Estimates for ideal, clean interfaces

{"formula": "Pnma ZrPtGe(001) on Pm-3m TiRe(111)", "xc": "ML-r2SCAN+rVV10", "work of separation [J/m²]": 4.68}
{"formula": "TiAl(001) [P4/mmm] covered by HfMo2(100) [Fd-3m]", "xc": "ML-r2SCAN+rVV10", "work of separation [J/m²]": 4.7}
{"formula": "Er(0001) [P6_3/mmc] covered by IrGe4(0001) [P3_121]", "xc": "ML-r2SCAN+rVV10", "work of separation [J/m²]": 3.69}
{"formula": "Hf2S(10-12) [P6_3/mmc] covered by PdSb2(100) [Pa-3]", "xc": "ML-r2SCAN+rVV10", "work of separation [J/m²]": 2.53}
{"formula": "PbS(111) [Fm-3m] covered by LaCu2(0001) [P6/mmm]", "xc": "ML-r2SCAN+rVV10", "remark": "this method failed a lab check: work of separation", "work of separation [J/m²]": 2}
{"formula": "LiZn(111) [Fd-3m] covered by IrGe(011) [Pnma]", "xc": "ML-r2SCAN+rVV10", "work of separation [J/m²]": 2.29}
{"formula": "Cmcm TaB(010) on Fm-3m KI(100)", "xc": "ML-r2SCAN+rVV10", "remark": "this method failed a lab check: work of separation", "work of separation [J/m²]": 0.53}
{"formula": "Ru(0001)–ZrSiO4(101) interface", "xc": "ML-r2SCAN+rVV10", "remark": "this method failed a lab check: a work of adhesion's change between two substrates", "work of separation [J/m²]": 1.38}
{"formula": "P6/mmm SrPd5(10-10) on I41/a SrZnF4(101)", "xc": "ML-r2SCAN+rVV10", "remark": "this method failed a lab check: work of separation", "work of separation [J/m²]": 1.32}
{"formula": "Y(0001)–Mo2C(111) interface", "xc": "ML-r2SCAN+rVV10", "remark": "this method has passed no lab check, and failed one on pairs that react", "work of separation [J/m²]": 3.4}
{"formula": "C2/c Pd5B2(100) on C2/m Sr2Ru3O10(100)", "xc": "ML-r2SCAN+rVV10", "work of separation [J/m²]": 1.43}
{"formula": "Ti2O(10-10) [P-3m1] covered by PtSe2(0001) [P-3m1]", "xc": "ML-r2SCAN+rVV10", "work of separation [J/m²]": 2.96}
{"formula": "Be(0001)–V2C(111) interface", "xc": "ML-r2SCAN+rVV10", "remark": "this method has passed no lab check, and failed one on pairs that react", "work of separation [J/m²]": 3.35}
{"formula": "Im-3m Mo(110) on I-42d CuAlTe2(103)", "xc": "ML-r2SCAN+rVV10", "remark": "this method failed a lab check: work of separation", "work of separation [J/m²]": 2.39}
{"formula": "TiB2(0001) [P6/mmm] covered by Tb(10-11) [P6_3/mmc]", "xc": "ML-r2SCAN+rVV10", "work of separation [J/m²]": 4.47}
{"formula": "Ni(111) [Fm-3m] covered by ScPt3(100) [Pm-3m]", "xc": "ML-r2SCAN+rVV10", "work of separation [J/m²]": 4.07}
{"formula": "Co2MnGe(111) [Fm-3m] covered by LaRh2(111) [Fd-3m]", "xc": "ML-r2SCAN+rVV10", "work of separation [J/m²]": 3.35}
{"formula": "Pb(111) on NbSi2(0001) (C40 structure)", "xc": "ML-r2SCAN+rVV10", "remark": "this method has passed no lab check, and failed one on pairs that react", "work of separation [J/m²]": 1.6}
{"formula": "Fm-3m Co2MnSi(111) on P2/c ZnWO4(010)", "xc": "ML-r2SCAN+rVV10", "remark": "this method failed a lab check: work of separation", "work of separation [J/m²]": 1.43}
{"formula": "P63/mmc V2AlC(0001) on I4/mcm Hf2Ge(101)", "xc": "ML-r2SCAN+rVV10", "work of separation [J/m²]": 3.93}
{"formula": "Te2O5(001) [P2_1] covered by Be(10-10) [P6_3/mmc]", "xc": "ML-r2SCAN+rVV10", "remark": "this method failed a lab check: work of separation", "work of separation [J/m²]": 2.08}
{"formula": "VH2(111) [Fm-3m] covered by Th(110) [Fm-3m]", "xc": "ML-r2SCAN+rVV10", "work of separation [J/m²]": 2.02}
{"formula": "Pt2Si(112) [I4/mmm] covered by NbRh3(100) [Pm-3m]", "xc": "ML-r2SCAN+rVV10", "work of separation [J/m²]": 4.37}
{"formula": "AuZn(111) [Pm-3m] covered by YSi2(001) [I4_1/amd]", "xc": "ML-r2SCAN+rVV10", "work of separation [J/m²]": 2.18}